# Approximate values from a learned model for materials that may not exist (not simulated directly)

Within ML-r²SCAN, amorphous Si$_{0.51}$Ta$_{0.19}$Sr$_{0.17}$La$_{0.13}$O$_{1.86}$ (remark: a learned potential made the glass) is found to have a predicted band gap (tail states included) of 4.17 eV. Within ML-r²SCAN, amorphous Ge$_{0.65}$Al$_{0.24}$Sc$_{0.11}$O$_{1.825}$ (remark: a learned potential made the glass) is found to have a predicted band gap (tail states included) of 3.68 eV.